Predictions of a model fitted to DFT:

| Compound | Space group | System | Theory | Remark | Result |
|---|---|---|---|---|---|
| Li2PdO2 | P-1 | - | ML-r2SCAN | - | bulk modulus K 95 GPa |
| Sr2AlSbO5 | I4/mmm | - | ML-r2SCAN0 | - | ΔEf -2.7 eV/atom |
| Ba4GeO6 | I4/mmm | - | ML-r2SCAN | - | estimated VBM–CBM gap 2.9 eV |
| W | Pm-3n | dilute Co dopant | ML-r2SCAN | - | enthalpy of dissolution of the solute from its elemental form 0.8 eV |
| Y2Al6Ga2Ni | Pmma | - | ML-r2SCAN | - | shear modulus G 62 GPa |
| Ra2Na2SbH4 | R-3 | - | ML-r2SCAN | - | estimated VBM–CBM gap 0.9 eV |
| melt-quenched amorphous HfO2–Ta2O5–MgO (61.1 mol% HfO2, 19.8 mol% Ta2O5, 19.2 mol% MgO) | - | - | ML-r2SCAN | a learned potential made the glass | ε(0) 18 |
| Mg in W at 650 K | - | - | ML-r2SCAN | - | grain boundary segregation free energy -0.8 eV |
| PtRhIr2 | P4/mmm | - | ML-r2SCAN | - | ωp 8.3 eV |
| amorphous Si3Ba4 on 4H-SiC | - | - | ML-r2SCAN with hybrid band edges | a learned potential made the glass; this method failed a lab check | conduction band offset (CBO, barrier for electrons) 0.1 eV |
| melt-quenched amorphous La2O3-Al2O3 (molar ratio 62:38) | - | - | ML-r2SCAN+rVV10 | a learned potential made the glass | gravimetric density 5.3 g/cm³ |
| strontium oxide (100) (Fm-3m) on ErAuSn(100) (F-43m) | - | - | ML-r2SCAN+rVV10 | this method failed a lab check | work of separation 0.8 J/m^2 |
| Li3SrCuN2 | I4_1md | at 300 K | ML-r2SCAN | - | isotopically pure lattice thermal conductivity 5 W/(m K) |
| SrNiMg4 | Cmcm | - | ML-r2SCAN | - | resistivity ρ at 300 K 17 μΩ·cm |
| Immm V3B4(001) on Fm-3m ZrB12(110) | - | - | ML-r2SCAN+rVV10 | this method failed a lab check | work of separation 5.4 J/m^2 |
| K4MnNi3H8 | Pmm2 | - | ML-r2SCAN | - | shear modulus G 16 GPa |
| Ca2VF8 | C2/m | - | ML-HSE06 | - | estimated VBM–CBM gap 3.5 eV |
| In0.75Ga0.25P/In0.875Ga0.125As on GaSb(001) | - | - | ML-HSE06 + SOC | this method failed a lab check | barrier height for holes going from the first layer to the second layer -0.2 eV |
| hafnium(0001)/zircon-structured zirconium silicate (100) stack | - | - | ML-r2SCAN+rVV10 with HSE06 band edges | - | n-type SBH 1.6 eV |
| La3NiPd | C2/m | (10-1) surface | ML-r2SCAN+rVV10 | - | surface energy σ 0.9 J/m^2 |
| YPO4 | P-62m | - | ML-r2SCAN | - | optical dielectric constant 3.0 |
| C3H6K2N10O4 | P-1 | - | ML-r2SCAN+rVV10 | - | average electron effective mass 15 mₑ |
| Sr2AlNbO6 | P2_1/c | - | ML-r2SCAN | - | average linear thermal expansivity at T = 300 K 8 ×10⁻⁶ K⁻¹ |
| melt-quenched amorphous SiO2-MgO-Al2O3 (molar ratio 82.9:13.5:3.6) | - | - | ML-r2SCAN+rVV10 | a learned potential made the glass | Young's modulus E 73 GPa |